Estimates, from a fitted model

# ML-estimated thermal conductivity [W/(m K)]; ML-estimated modulus of compression [GPa]; ML-estimated Debye temperature [kelvin]; ML-estimated ΔH_f [eV/atom]; ML-estimated modulus of elasticity [GPa]
Ag3NbS3.4Se0.6 is 0.65 28.4 180 -0.52 33.0
AgPS2 is 0.72 30.7 200 -0.26 34.8
EuTiSe3 is 0.82 54 210 -1.7 61
InSiSe3 is 1.32 36.7 200 -0.59 44.5
Ca2SbRhO6 is 3.48 171 510 -2.3 206
MnEuSb2 is 5.4 39.0 210 -0.71 66
DyNaC2O6 is 2.14 74 420 -2.4 85
GeSbSe3 is 1.03 35.5 200 -0.29 40.1
NaCaBi is 1.75 32.3 210 -0.80 45.4
Sc0.3Cr0.7Se0.015S1.01 is 2.33 81 380 -1.2 109
Ca3.25Ba0.75ErB3O10 is 1.90 100 460 -3.3 113
In2GeSe is 2.67 51 210 -0.29 53
Ni3B13ClO22 is 9.5 193 880 -2.4 282
Bi3RbTe5 is 0.76 28.0 150 -0.36 38.8
Eu2RbSe3 is 1.59 39.1 190 -2.0 49.1
Sn2GaTe3 (P-4m2) is 1.29 35.0 190 -0.33 50
Ag2KBr3 is 0.291 17.9 130 -1.0 18.2
NiP4Pd3 is 13.2 149 320 -0.48 145
Ni3Hf3P4 is 6.2 181 400 -1.1 236
NiHfSi is 7.5 182 440 -0.9 268
Ba0.65Pb0.35F2 is 1.36 53 240 -3.5 62
ZnSr5S6 is 2.21 57 300 -2.2 79
LiLa2Ir0.96Ru0.04O6 is 2.53 120 370 -2.6 123
Tl3Ga2Ag5S7 is 0.286 36.3 160 -0.41 34.8
Cl3Fe2I6K3 (P-3m1) is 0.70 15.3 140 -1.2 18.2
Sc5.88La0.12Se5 is 5.3 80 320 -1.7 101
Ga3SiSrSe7 is 0.67 41.9 230 -1.0 56
Fe2GeTe4 is 1.41 31.5 180 -0.18 44.2
SnCl4 is 1.25 8.1 130 -1.1 11.8
cubic Cd0.03Zn0.97S (F-43m) is 11.5 76 340 -1.0 86
Co3SrS4 is 2.30 56 290 -0.9 75
monoclinic K2SiTe4 (P21/c) is 0.68 14.5 140 -0.67 18.7